Compound; Space group; Case; Method; Energy of adsorption of CO from the D4-corrected HSE06 hybrid functional [eV]
MgPdTe; No. 216; (110) face; an ML model of the study of adsorption in HSE06+D4 (starting from r2SCAN+rVV10's structures); -1.0